- Hf5NiSb3 (P6_3/mcm): ML-r2SCAN meta-GGA average linear thermal expansivity at T = 300 K 9.8 10⁻⁶/K
- largely disordered SrW electrode on amorphous HfSiO4: ML-r2SCAN meta-GGA (remark: a learned potential made the glass) work of adhesion W_ad for rigid separation 2.83 J/m²
- amorphous Ge23Sb5Se72: ML-r²SCAN+rVV10 (remark: a learned potential made the glass) formation energy per atom -0.15 eV atom⁻¹
- LaSbSiO6 (P312): ML-HSE06 hybrid DFT formation enthalpy -2.57 eV atom⁻¹